Estimates, from a fitted model

# ML-estimated lattice contribution to the thermal conductivity [W/mK]
FeSbO: 7.8
Te0.9Pt0.1: 1.3
Pr0.9Fe3.7Rh0.3Sb12 (praseodymium iron rhodium antimonide): 1.2
Fe7As3 (iron arsenide): 3.0
ZrMnP2 (zirconium manganese phosphide): 9
TiGeMn2: 10
Al4AsP3: 35
Bi0.4Al1.6Se3 (bismuth aluminum selenide): 1.5